Rough figures, taken from calculations and perturbed at random

The Ga vacancy and the C_N substitutional defect side by side in wurtzite GaN was studied in approximate HSE06 (remark: C_N–v_Ga(0) can rearrange into a lower defect; C_N–v_Ga can rearrange into a lower defect), where its distance of the 0/-3 level below the conduction band equals 1.1 eV.

N substituting for B paired with a B vacancy in bulk hexagonal BN was studied in approximate HSE06, where its CBM-referenced depth of ε(-1/-2) equals 1.49 eV.